Approximate values from a learned model for materials that may not exist (not simulated directly).

## Ba2PtAg3Sn4 (space group P-4m2)
ML-r²SCAN results
predicted band gap: 0.00 eV

## Sb solute in Rh at 900 K
ML-r²SCAN results
free energy of solute segregation to grain boundaries: -0.64 eV

## amorphous Ge31Sb25Te25Se19
ML-r2SCAN+rVV10 results
remark: a learned potential made the glass
energy of formation from the elements: 0.01 eV/atom

## Sr3MgIn3 (space group P21/c)
ML-r²SCAN results
E_f: -0.47 eV/atom

## (21-2) Ra3Cd2Si4Hg3O16 surface (space group P-1)
ML-r²SCAN results
ionization potential (IP): 5.70 eV

## interface of AlxGa1−xSb (x = 0.3125) with AlAs1−xSbx (x = 0.9375), pseudomorphic on GaSb(110)
ML-HSE06 + SOC results
remark: this method failed a lab check
conduction-band edge of AlAs0.0625Sb0.9375 above that of Al0.3125Ga0.6875Sb: 0.18 eV

## SiO0.44N1.04/GaP
ML-r2SCAN with hybrid band edges results
remark: a learned potential made the glass; this method failed a lab check
conduction-band edge of Si1O0.44N1.04 above that of GaP: 2.25 eV

## GaTa/HfSiO4
ML-r²SCAN results
remark: a learned potential made the glass
unrelaxed work of separation: 0.60 J/m2

## (112) NCuZn surface (space group Cmcm)
ML-r²SCAN results
workfunction: 4.71 eV

## TlW on amorphous HfSiO4 with 7 O/nm² between them
ML-r²SCAN results
remark: a learned potential made the glass; this method failed a lab check
effective work function of the metal on the dielectric: 4.78 eV

## As(0001)–TiS3 monolayer interface
ML-r2SCAN+rVV10 with HSE06 band edges results
remark: this method failed a lab check
Schottky barrier to the conduction band: 0.28 eV

## BaPbO3(121)/InGaSb2(112) [zincblende (110)]
ML-r2SCAN+rVV10 results
remark: this method failed a lab check
separation work: 1.89 J/m2

## Te6H12FeGe8O8 (space group P-1)
ML-r2SCAN and r2SCAN+rVV10 results
optical dielectric constant: 6.19

## amorphous Ge90Y10 oxide
ML-HSE06 results
remark: a learned potential made the glass
predicted band gap including tail states: 4.70 eV

## amorphous silicon zinc indium tin oxide (Zn/(Si+Zn+In+Sn) = 0.25, In/(Si+Zn+In+Sn) = 0.22, Sn/(Si+Zn+In+Sn) = 0.21)
ML-r2SCAN+rVV10 results
remark: a learned potential made the glass
energy of formation from the elements: -2.14 eV/atom

## Zn30PdScO32 (space group P4/mmm)
ML-r2SCAN+U results
electron band mass: 0.53 m0

## Ge2As2Te5(0001) with a Nb(110) overlayer
ML-r2SCAN+rVV10 with HSE06 band edges results
remark: this method failed a lab check
Schottky barrier to the conduction band: 0.02 eV

## VS2–MoTe2 monolayer interface
ML-r2SCAN+rVV10 results
unrelaxed work of separation W_sep: 0.35 J/m2

## YRuAl (space group Imma)
ML-r²SCAN results
K0: 124 GPa

## Hf6RuGa2 (space group P-62m)
ML-r²SCAN results
K0: 129 GPa

## In4(Se2S6)3 (space group P21/c)
ML-r²SCAN results
high-frequency dielectric constant ε∞ (r2SCAN): 6.02

## Cd4Ga2O7 (space group P21/c), Cl on O's site, in the growth that favours it most
ML-r2SCAN with HSE06 band edges results
remark: further charges may be stable
defect formation energy with EF halfway between the VBM and CBM: -0.61 eV

## MgBe6ZnSe5S3 (space group P-1)
ML-HSE06 results
predicted band gap: 3.82 eV

## HfSi/GaN(10-10) interface
ML-r2SCAN with HSE06 band edges results
remark: this method failed a lab check
Schottky barrier to the conduction band: 0.70 eV